formula & space group & system & method & result \\
\hline
triclinic WSe$_{4}$Cl & P$\bar{1}$ & - & ML-HSE & predicted band gap 1.75 eV \\
monoclinic LaY$_{4}$Al$_{2}$GaFe$_{3}$ & C2 & (001) slab & ML-r²SCAN & work function 2.87 eV \\